Surrogate-model predictions

{"compound": "P63/mmc ScTe(10-13) on R3m InSe(0001)", "method": "ML-r2SCAN+rVV10", "remark": "this method failed a lab check: work of separation", "work of separation per unit area [J m⁻²]": 1.2}
{"compound": "γ-Mg2GeO4(110) on rhombohedral Ba3Nb2O8(01-12)", "method": "ML-r2SCAN+rVV10", "work of separation per unit area [J m⁻²]": 1.94}
{"compound": "fluorite-type PtIn2(111) on hexagonal InGaO3(10-10)", "method": "ML-r2SCAN+rVV10", "remark": "this method failed a lab check: work of separation", "work of separation per unit area [J m⁻²]": 1.11}
{"compound": "hexagonal ScTe(10-10) on hexagonal NbAu2(11-20)", "method": "ML-r2SCAN+rVV10", "work of separation per unit area [J m⁻²]": 1.35}
{"compound": "rhombohedral RbSmO2(0001) on hexagonal SrIn2P2(0001)", "method": "ML-r2SCAN+rVV10", "work of separation per unit area [J m⁻²]": 0.46}
{"compound": "tetragonal RbAlF4(001) on matlockite-type BaHBr(001)", "method": "ML-r2SCAN+rVV10", "work of separation per unit area [J m⁻²]": 0.08}
{"compound": "orthorhombic ZrSi(010) on tetragonal Hf3Ge(100)", "method": "ML-r2SCAN+rVV10", "work of separation per unit area [J m⁻²]": 3.27}
{"compound": "hexagonal NbN(10-10) on monoclinic HfZrO4(001) [ferroelectric hafnia (100)]", "method": "ML-r2SCAN+rVV10", "remark": "this method failed a lab check: work of separation", "work of separation per unit area [J m⁻²]": 0.91}
{"compound": "hexagonal MgB2(10-11) on cubic AuZn(111)", "method": "ML-r2SCAN+rVV10", "work of separation per unit area [J m⁻²]": 2.03}
{"compound": "Hf(0001)/Ti5Si3(10−10)", "method": "ML-r2SCAN+rVV10", "remark": "this method has passed no lab check, and failed one on pairs that react", "interface separation energy [J m⁻²]": 4.02}
{"compound": "AlB2-type YbSi2(11-20) on hexagonal Zr5Al3C(0001)", "method": "ML-r2SCAN+rVV10", "work of separation per unit area [J m⁻²]": 2.85}
{"compound": "Ni(111)/Sc2Si2O7(110)", "method": "ML-r2SCAN+rVV10", "remark": "this method failed a lab check: a work of adhesion's change between two substrates", "interface separation energy [J m⁻²]": 1.06}
{"compound": "rhombohedral In6WO12(0001) on trigonal HfSe2(0001)", "method": "ML-r2SCAN+rVV10", "work of separation per unit area [J m⁻²]": 0.35}
{"compound": "Pm-3m SrTl(110) on P63/mmc PtSn(10-10)", "method": "ML-r2SCAN+rVV10", "work of separation per unit area [J m⁻²]": 1.91}
{"compound": "tetragonal PtS(101) on cubic CaO(100)", "method": "ML-r2SCAN+rVV10", "work of separation per unit area [J m⁻²]": 0.75}
{"compound": "P-6m2 MoP(10-10) on Im-3m Na(110)", "method": "ML-r2SCAN+rVV10", "work of separation per unit area [J m⁻²]": 1.71}
{"compound": "P6/mmm ScB2(10-11) on Fm-3m Pd(100)", "method": "ML-r2SCAN+rVV10", "work of separation per unit area [J m⁻²]": 4.05}
{"compound": "tetragonal Zr3Si(100) on tetragonal FePt(001)", "method": "ML-r2SCAN+rVV10", "work of separation per unit area [J m⁻²]": 4.51}
{"compound": "Fd-3m MgCu2(100) on R-3c Ga2O3(10-11)", "method": "ML-r2SCAN+rVV10", "remark": "this method failed a lab check: work of separation", "work of separation per unit area [J m⁻²]": 2.67}
{"compound": "Pm-3m CoAl(110) on R-3m KLuS2(10-14)", "method": "ML-r2SCAN+rVV10", "remark": "this method failed a lab check: work of separation", "work of separation per unit area [J m⁻²]": 0.74}
{"compound": "rhombohedral AgInO2(01-12) on tetragonal SnO2(100)", "method": "ML-r2SCAN+rVV10", "work of separation per unit area [J m⁻²]": 1.22}
{"compound": "Pm-3m NbRh3(111) on Fd-3m YIr2(111)", "method": "ML-r2SCAN+rVV10", "work of separation per unit area [J m⁻²]": 4.23}
{"compound": "Mn5Si3-type Ti5Si3(0001) on C11b TaNi2(110)", "method": "ML-r2SCAN+rVV10", "work of separation per unit area [J m⁻²]": 4.33}
{"compound": "CaF2-type NiSi2(110) on rhombohedral SrCN2(01-12)", "method": "ML-r2SCAN+rVV10", "remark": "this method failed a lab check: work of separation", "work of separation per unit area [J m⁻²]": 0.82}
{"compound": "orthorhombic Pd3B(010) on hexagonal Re(0001)", "method": "ML-r2SCAN+rVV10", "work of separation per unit area [J m⁻²]": 3.98}
{"compound": "body-centered tetragonal Pa(101) on cubic SrO(100)", "method": "ML-r2SCAN+rVV10", "remark": "this method failed a lab check: work of separation", "work of separation per unit area [J m⁻²]": 1.96}
{"compound": "cubic ZrC(100) on cubic BeS(110)", "method": "ML-r2SCAN+rVV10", "remark": "this method failed a lab check: work of separation", "work of separation per unit area [J m⁻²]": 1.12}
{"compound": "tetragonal TiGa3(112) on orthorhombic GeAsSe(001)", "method": "ML-r2SCAN+rVV10", "remark": "this method failed a lab check: work of separation", "work of separation per unit area [J m⁻²]": 0.82}
{"compound": "hexagonal close-packed Os(0001) on rhombohedral BaTiO3(11-20)", "method": "ML-r2SCAN+rVV10", "remark": "this method failed a lab check: work of separation", "work of separation per unit area [J m⁻²]": 1.34}
{"compound": "tetragonal V3B2(100) on trigonal HfS2(0001)", "method": "ML-r2SCAN+rVV10", "remark": "this method failed a lab check: work of separation", "work of separation per unit area [J m⁻²]": 1.84}
{"compound": "β-Co(100) on hexagonal Pt2Ge(11-21)", "method": "ML-r2SCAN+rVV10", "work of separation per unit area [J m⁻²]": 3.72}
{"compound": "Pmn21 TaIrTe4(001) on Pm-3m BaSnO3(110)", "method": "ML-r2SCAN+rVV10", "remark": "this method failed a lab check: work of separation", "work of separation per unit area [J m⁻²]": 0.44}